Estimates from a network trained on simulations (not first-principles results):

ML-r2SCAN+rVV10 run on C₂H₁₀CdCl₄N₂ (P2₁/c, No. 14) finished: widest phonon gap = 1387 cm-1
ML-r²SCAN run on KB₄CN₃ (Pmm2, No. 25) finished: widest phonon gap = 39 cm-1
ML-r²SCAN run on In₃SrO₄ (Cmmm, No. 65) finished: widest phonon gap = 3 cm-1
ML-r²SCAN run on Mg₂Sn₂AsP₃ (C2, No. 5) finished: widest phonon gap = 25 cm-1
ML-r2SCAN+rVV10 run on Ce₃As₄ (I4̄3d, No. 220) finished: widest phonon gap = 5 cm-1
ML-r2SCAN+U run on Al₇VO₁₂ (R3, No. 146) finished: widest phonon gap = 3 cm-1
ML-r2SCAN+rVV10 run on Mg(AsCl6)2 (P-1) finished: widest phonon gap = 39 cm-1
ML-r2SCAN+rVV10 run on BiSi (P3̄m1, No. 164) finished: widest phonon gap = 99 cm-1
ML-r²SCAN run on Pb₃(AsO₄)F₃ (P1, No. 1) finished: widest phonon gap = 225 cm-1
ML-r²SCAN run on Zr₇TaIn₂N₆ (P6₃/mmc, No. 194) finished: widest phonon gap = 143 cm-1
ML-r²SCAN run on Rb₂NiSe₃ (Cmcm, No. 63) finished: widest phonon gap = 43 cm-1
ML-r²SCAN run on BTa₄S₈ (F4̄3m, No. 216) finished: widest phonon gap = 116 cm-1
ML-r2SCAN+U run on GaWCoO₆ (Pc, No. 7) finished: widest phonon gap = 39 cm-1
ML-r2SCAN+rVV10 run on Sr₂GaSbSe₅ (Cmc2₁, No. 36) finished: widest phonon gap = 14 cm-1
ML-r²SCAN run on HfP₂O₇ (Pa3̄, No. 205) finished: widest phonon gap = 277 cm-1
ML-r2SCAN+rVV10 run on SnZnTe₂ (R3m, No. 160) finished: widest phonon gap = 9 cm-1
ML-r²SCAN run on CaGaF₅ (C2/c, No. 15) finished: widest phonon gap = 12 cm-1
ML-r²SCAN run on Ti₂SiPPdRh (Pmmm, No. 47) finished: widest phonon gap = 30 cm-1
ML-r²SCAN run on sinoite (Si₂ON₂) finished: widest phonon gap = 108 cm-1
ML-r2SCAN+rVV10 run on Cu₂CdSiTe₃C (Cm, No. 8) finished: widest phonon gap = 303 cm-1
ML-r2SCAN+rVV10 run on Sr4SbAsO (I4mm) finished: widest phonon gap = 37 cm-1
ML-r2SCAN+U run on CaV₄Se₈ (R3̄m, No. 166) finished: widest phonon gap = 10 cm-1
ML-r2SCAN+rVV10 run on Ag2MgSnTe4 (I-42m) finished: widest phonon gap = 52 cm-1
ML-r²SCAN run on SrMgSi2 (Pnma) finished: widest phonon gap = 34 cm-1